orthorhombic antiperovskite Sr3SiO, (100) facet; ML-r2SCAN+rVV10; ionization energy 1.87 eV
Cs2TlInP2 (Ibam), (010) facet; ML-r2SCAN+rVV10; ionization energy 1.54 eV
Zn2Pb3Se5S3 (P213), (110) surface; ML-r2SCAN+rVV10; ionization energy 5.34 eV
LiNd(SeO4)2 (P-1), (011) facet; ML-r²SCAN (remark: 4f levels left out); ionization energy 8.21 eV
ZnInGeAs3 (I-42d), (110) facet; ML-r2SCAN+rVV10; ionization energy 5.12 eV
Rb2MgCdSe3O10 (P-1), (010) facet; ML-r²SCAN; ionization energy 5.93 eV
PrSmN2 (P2_1/c), (10-1) facet; ML-r2SCAN+rVV10 (remark: 4f levels left out); ionization energy 3.04 eV
WO3 (Pbcn), (001) surface; ML-r²SCAN; ionization energy 8.13 eV